Surrogate-model predictions

cubic ThN(100) on a HfO2(001) (Pbca) substrate by ML-r2SCAN+rVV10 (remark: this method failed a lab check: work of separation) → work of separation 2.66 J/m²